Fe7CoSi4 (space group R3m), neutral Si monovacancy (V_Si), Si-rich
functional: ML-r²SCAN
energy of formation: 1.49 eV

Y3Sc9Sn2S8 (space group I4/mmm), neutral S vacancy, S-rich
functional: ML-r²SCAN
energy of formation: 4.58 eV

BaCdGa4O8 (space group P-31m), neutral Ga vacancy, Ga-rich
functional: ML-r²SCAN
energy of formation: 8.83 eV

Sm3Ga5O12 garnet, neutral Ga monovacancy (V_Ga), Ga-rich
functional: ML-r²SCAN
energy of formation: 9.00 eV

scandium disilicate (space group P21/m), neutral O monovacancy (V_O), O-rich
functional: ML-r²SCAN
energy of formation: 5.71 eV

Cr3Si-type Ta3Pt, neutral Ta monovacancy (V_Ta), Ta-rich
functional: ML-r²SCAN
energy of formation: 2.53 eV

Ti5Sn2N3 (space group R-3m), neutral N monovacancy (V_N), N-rich
functional: ML-r²SCAN
energy of formation: 3.39 eV

LaSmSe2O2 (space group P21), neutral La monovacancy (V_La), La-rich
functional: ML-r²SCAN
energy of formation: 9.84 eV